Estimated by a model fitted to DFT

estimated r2SCAN+rVV10 predicts that CsCl-type ErMg (110)/tetragonal Hf2Ge (112) has a W_sep of 2.74 J/m^2.

estimated r2SCAN+rVV10 predicts that rhombohedral boron subphosphide (01-12)/cubic aluminum phosphide (110) has a W_sep of 2.36 J/m^2.

estimated r2SCAN+rVV10 gives Fm-3m Rh2P(110) on F-43m CuCl(110) (remark: this method failed a lab check: work of separation) a W_sep of 1.37 J/m^2.

estimated r2SCAN+rVV10 gives Pnma Cs2S(001) on I-42d MgGeP2(001) a W_sep of 0.54 J/m^2.

estimated r2SCAN+rVV10 gives Fm-3m YH2(110) on Fm-3m Ag(111) a W_sep of 1.66 J/m^2.

estimated r2SCAN+rVV10 gives a lead (111) coating on lead tungstate (001) (scheelite type) (remark: this method failed a lab check: a work of adhesion's change between two substrates) a W_sep of 0.47 J/m^2.

estimated r2SCAN+rVV10 predicts that Ibam SiSe2(010) on Pmna PdP2O6(010) has a W_sep of 0.2 J/m^2.

estimated r2SCAN+rVV10 predicts that trigonal hafnium diselenide (0001)/rhombohedral Ca2Pt3O8 (0001) has a W_sep of 0.55 J/m^2.

estimated r2SCAN+rVV10 predicts that orthorhombic titanium digermanide (010)/hexagonal ZrNi3 (10-10) has a W_sep of 3.47 J/m^2.

estimated r2SCAN+rVV10 gives tetragonal NbRu (110)/body-centered cubic radium (110) a W_sep of 1.81 J/m^2.

estimated r2SCAN+rVV10 gives cubic Laves phase LuIr2 (100)/kesterite-type CZTS (001) (remark: this method failed a lab check: work of separation) a W_sep of 3.3 J/m^2.

estimated r2SCAN+rVV10 gives orthorhombic diniobium carbide (201)/tetragonal copper gallium sulfide (101) (remark: this method failed a lab check: work of separation) a W_sep of 2.28 J/m^2.

estimated r2SCAN+rVV10 predicts that Pnma SrCaGe(100) on P-3m1 SrMg2Sb2(10-11) has a W_sep of 0.9 J/m^2.

estimated r2SCAN+rVV10 gives titanium dioxide (101) [I4_1/amd]/tetragonal CsAuCl3 (112) a W_sep of 0.29 J/m^2.

estimated r2SCAN+rVV10 predicts that indium monoselenide (0001) [P-6m2]/trigonal MgAl2C2 (0001) has a W_sep of 0.38 J/m^2.

estimated r2SCAN+rVV10 gives Ccce AuSn4(001) on I41md NbP(001) a W_sep of 2.59 J/m^2.

estimated r2SCAN+rVV10 predicts that cubic argon (110)/tetragonal lanthanum oxytelluride (101) has a W_sep of 0.14 J/m^2.

estimated r2SCAN+rVV10 predicts that β-CdUO4 (010)/tetragonal copper gallium sulfide (103) has a W_sep of 0.75 J/m^2.

estimated r2SCAN+rVV10 gives cubic hafnium dodecaboride (100)/tetragonal Ir3Si (001) a W_sep of 5.52 J/m^2.

estimated r2SCAN+rVV10 predicts that tetragonal niobium arsenide (001)/tetragonal tungsten trioxide (001) (remark: this method failed a lab check: work of separation) has a W_sep of 2.08 J/m^2.

estimated r2SCAN+rVV10 predicts that cubic ZrRh3 (111)/α-Ta (110) has a W_sep of 5.23 J/m^2.

estimated r2SCAN+rVV10 gives Fm-3m Al(111) on Cmcm BaPdS2(110) (remark: this method failed a lab check: work of separation) a W_sep of 0.7 J/m^2.

estimated r2SCAN+rVV10 gives cubic Co2MnGa (100)/antifluorite sodium oxide (110) (remark: this method failed a lab check: work of separation) a W_sep of 1.9 J/m^2.

estimated r2SCAN+rVV10 gives cubic yttrium monoselenide (100)/orthorhombic Nb5B6 (010) a W_sep of 2.06 J/m^2.